## GeMoO4 (P2_12_12, No. 18)
ML-r2SCAN+U results
remark: without LO-TO splitting
maximum zone-center phonon frequency (no LO-TO splitting): 813 cm-1

## FeSO4 (Pmn21)
ML-r2SCAN+U results
remark: without LO-TO splitting
maximum zone-center phonon frequency (no LO-TO splitting): 1215 cm-1

## MgPdGeO5 (P-1, No. 2)
ML-r2SCAN+U results
remark: without LO-TO splitting
maximum zone-center phonon frequency (no LO-TO splitting): 811 cm-1

## BaInAlSe4 (Pc, No. 7)
ML-r2SCAN+rVV10 results
remark: without LO-TO splitting
maximum zone-center phonon frequency (no LO-TO splitting): 393 cm-1

## InGa2N3 (Cc)
ML-r2SCANh results
remark: without LO-TO splitting
maximum zone-center phonon frequency (no LO-TO splitting): 686 cm-1

## Mn8Ir (I4/mmm, No. 139)
ML-r2SCAN results
remark: without LO-TO splitting
maximum zone-center phonon frequency (no LO-TO splitting): 259 cm-1

## K3InP2 (Ibam, No. 72)
ML-r2SCAN+rVV10 results
remark: without LO-TO splitting
maximum zone-center phonon frequency (no LO-TO splitting): 270 cm-1

## CaY2HfSe6 (C2, No. 5)
ML-r2SCAN results
remark: without LO-TO splitting
maximum zone-center phonon frequency (no LO-TO splitting): 229 cm-1

## C14H14MnN2O5S2 (C2/c, No. 15)
ML-r2SCAN+rVV10 results
remark: without LO-TO splitting
maximum zone-center phonon frequency (no LO-TO splitting): 3427 cm-1

## MgNi2WO6 (R3, No. 146)
ML-r2SCAN+U results
remark: without LO-TO splitting
maximum zone-center phonon frequency (no LO-TO splitting): 825 cm-1

## KSbBr6 (P42/m)
ML-r2SCAN+rVV10 results
remark: without LO-TO splitting
maximum zone-center phonon frequency (no LO-TO splitting): 236 cm-1

## Zn2CdMo2O9 (Cm, No. 8)
ML-r2SCAN0 results
remark: without LO-TO splitting
maximum zone-center phonon frequency (no LO-TO splitting): 995 cm-1

## lithium iron(III) oxide (Immm, No. 71)
ML-r2SCAN+U results
remark: without LO-TO splitting
maximum zone-center phonon frequency (no LO-TO splitting): 587 cm-1

## Al2BC (Amm2, No. 38)
ML-r2SCAN results
remark: without LO-TO splitting
maximum zone-center phonon frequency (no LO-TO splitting): 1035 cm-1

## CaPd(SiO3)2 (Cmmm, No. 65)
ML-r2SCAN results
remark: without LO-TO splitting
maximum zone-center phonon frequency (no LO-TO splitting): 1066 cm-1

## Ga2Al2Bi2S9 (Pbam, No. 55)
ML-r2SCAN results
remark: without LO-TO splitting
maximum zone-center phonon frequency (no LO-TO splitting): 475 cm-1